{"compound": "(100) LuBa4SbO8 surface", "space_group": "Cmmm, #65", "system": "from the bulk band edges", "method": "ML-DFT-r2SCAN", "ionization potential [eV]": 4.11}
{"compound": "Ta3VCr4O14", "space_group": "C2/c", "system": "(010) surface, from the bulk band edges", "method": "ML-DFT-HSE06", "ionization potential [eV]": 5.62}
{"compound": "(010) SnCo2Nb2TiO12 surface", "space_group": "Cc, #9", "system": "from the bulk band edges", "method": "ML-DFT-HSE06", "ionization potential [eV]": 8.41}
{"compound": "(001) TaCuBaS4 surface", "space_group": "P2_1/m, #11", "system": "from the bulk band edges", "method": "ML-DFT-HSE06", "ionization potential [eV]": 4.66}
{"compound": "(11-20) Ba7SnBi6O18 surface", "space_group": "R-3, #148", "system": "from the bulk band edges", "method": "ML-DFT-r2SCAN", "ionization potential [eV]": 3.79}
{"compound": "(11-1) Sn2CdNa8Cl18 surface", "space_group": "P2/m, #10", "system": "from the bulk band edges", "method": "ML-r²SCAN+rVV10", "ionization potential [eV]": 7.51}
{"compound": "(001) CoSr2BaF8 surface", "space_group": "P2/m, #10", "system": "from the bulk band edges", "method": "ML-DFT-HSE06", "ionization potential [eV]": 6.51}
{"compound": "CdI2", "space_group": "P21/c", "system": "(100) surface, from the bulk band edges", "method": "ML-r²SCAN+rVV10", "ionization potential [eV]": 6.51}
{"compound": "Ca3MgTe4", "space_group": "Pm-3m", "system": "(211) surface, from the bulk band edges", "method": "ML-DFT-HSE06", "ionization potential [eV]": 4.82}
{"compound": "(001) MoNaCsS4 surface", "space_group": "P2_1/m, #11", "system": "from the bulk band edges", "method": "ML-r²SCAN+rVV10", "ionization potential [eV]": 5.04}
{"compound": "(11-21) InMgIO6 surface", "space_group": "P321, #150", "system": "from the bulk band edges", "method": "ML-DFT-r2SCAN", "ionization potential [eV]": 7.98}
{"compound": "zinc(II) oxide (ZnO)", "space_group": "P4_2/mnm, #136", "system": "(100) slab, from the bulk band edges", "method": "ML-DFT-r2SCAN", "ionization potential [eV]": 6.13}
{"compound": "(110) TiBe2O4 surface", "space_group": "P4_122, #91", "system": "from the bulk band edges", "method": "ML-DFT-HSE06", "ionization potential [eV]": 8.00}
{"compound": "Be2SiC2", "space_group": "P63cm", "system": "(10-10) surface, from the bulk band edges", "method": "ML-DFT-HSE06", "ionization potential [eV]": 4.98}
{"compound": "(001) ZrTlS2F surface", "space_group": "P2_1/m, #11", "system": "from the bulk band edges", "method": "ML-DFT-HSE06", "ionization potential [eV]": 5.70}
{"compound": "(10-11) Cu2MgRa3C6O18 surface", "space_group": "P-3m1, #164", "system": "from the bulk band edges", "method": "ML-DFT-r2SCAN", "ionization potential [eV]": 5.47}
{"compound": "(102) Al2MgB28 surface", "space_group": "P1, #1", "system": "from the bulk band edges", "method": "ML-DFT-r2SCAN", "ionization potential [eV]": 4.97}
{"compound": "(011) Pt3IrBr16 surface", "space_group": "P2/c, #13", "system": "from the bulk band edges", "method": "ML-r²SCAN+rVV10", "ionization potential [eV]": 6.71}
{"compound": "(111) Al4GeO4Se4 surface", "space_group": "C2/m, #12", "system": "from the bulk band edges", "method": "ML-DFT-r2SCAN", "ionization potential [eV]": 6.15}
{"compound": "(0001) Bi2SrO6 surface", "space_group": "P-31m, #162", "system": "from the bulk band edges", "method": "ML-DFT-HSE06", "ionization potential [eV]": 6.54}
{"compound": "(100) C14H16PbN2O6Te surface", "space_group": "C2/c, #15", "system": "from the bulk band edges", "method": "ML-r²SCAN+rVV10", "ionization potential [eV]": 5.27}
{"compound": "SnO2", "space_group": "Pnnm", "system": "(100) surface, from the bulk band edges", "method": "ML-DFT-HSE06", "ionization potential [eV]": 9.42}
{"compound": "(01-12) Hf2PbSrO6 surface", "space_group": "R3, #146", "system": "from the bulk band edges", "method": "ML-DFT-HSE06", "ionization potential [eV]": 5.58}
{"compound": "magnesium chromate (MgCrO4)", "space_group": "C2/m, #12", "system": "(010) slab, from the bulk band edges", "method": "ML-DFT-r2SCAN", "ionization potential [eV]": 7.49}
{"compound": "(110) AuRb5Cl4 surface", "space_group": "I4/mmm, #139", "system": "from the bulk band edges", "method": "ML-DFT-HSE06", "ionization potential [eV]": 4.75}
{"compound": "(11-1) Rb2GeBi4S2O17 surface", "space_group": "P2_1/c, #14", "system": "from the bulk band edges", "method": "ML-DFT-HSE06", "ionization potential [eV]": 6.81}
{"compound": "SrAl2ZrO6", "space_group": "P-1", "system": "(011) surface, from the bulk band edges", "method": "ML-DFT-r2SCAN", "ionization potential [eV]": 6.91}
{"compound": "(001) NiTl8Mn9LiF30 surface", "space_group": "Pmma, #51", "system": "from the bulk band edges", "method": "ML-DFT-HSE06", "ionization potential [eV]": 5.82}
{"compound": "(001) Hg7P6Br4 surface", "space_group": "P2_1/c, #14", "system": "from the bulk band edges", "method": "ML-DFT-HSE06", "ionization potential [eV]": 6.43}
{"compound": "(010) PaCd2Na3S6 surface", "space_group": "C2/m, #12", "system": "from the bulk band edges", "method": "ML-DFT-HSE06", "ionization potential [eV]": 5.94}
{"compound": "(001) SnWO5 surface", "space_group": "C2/c, #15", "system": "from the bulk band edges", "method": "ML-DFT-HSE06", "ionization potential [eV]": 9.17}
{"compound": "Y2CrBiSe2S3", "space_group": "Pca21", "system": "(010) surface, from the bulk band edges", "method": "ML-DFT-HSE06", "ionization potential [eV]": 5.60}